Compound & Symmetry & System & Theory & Remark & Result \\
\hline
tetragonal TcLiO4 & I41/a & - & ML-r²SCAN & - & static dielectric constant 7.8 \\
hexagonal PtCaH6 & P63mc & - & ML-r2SCAN and PBEsol+U & - & static dielectric constant 11.1 \\
WC(10-10) on top of cubic GeTe(100) & - & - & ML-r2SCAN+rVV10 with HSE06 band edges & this method failed a lab check & electron barrier 0.46 eV \\
triclinic In3NbCs7As5 & P-1 & niobium-site vacancy, in the growth that favours it most & ML-r2SCAN with HSE06 band edges & further charges may be stable & formation energy with Fermi level in mid gap 1.05 eV \\
hexagonal Pd4Ta10N3O6F2 & P63/mmc & - & ML-r²SCAN & - & shear modulus 81 GPa \\
Ga8PdPt & R3m & - & ML-r²SCAN & - & bulk modulus 91 GPa \\
monoclinic Nb2Be2SrAs3P3 & C2 & niobium–arsenic anti-site defect pair, charge: 0 & ML-r²SCAN & - & energy to exchange two nearby atoms 3.76 eV \\
Ga7AlSb4As4 & Pm & - & ML-G0W0 with spin-orbit coupling & - & predicted band gap 0.84 eV \\
SnO(001) on Cs2Se3(010) & - & - & ML-r2SCAN+rVV10 with HSE06 band edges & - & valence offset (film less substrate) 0.37 eV \\
Lu2O3–SiO2–HfO2–Al2O3 glass (38.2 mol% Lu2O3, 26.5 mol% SiO2, 26.5 mol% HfO2, 8.8 mol% Al2O3) & - & - & ML-r2SCAN with HSE06's shift & a learned potential made the glass; this method failed a lab check & predicted Tauc gap 5.69 eV \\
rhombohedral YNaTeSe & R3m & - & ML-r2SCAN+rVV10 & - & electron effective mass 0.51 m_e \\
Tl(10-10)/SnSe2 monolayer junction & - & - & ML-r2SCAN+rVV10 with HSE06 band edges & this method failed a lab check & electron barrier 0.05 eV \\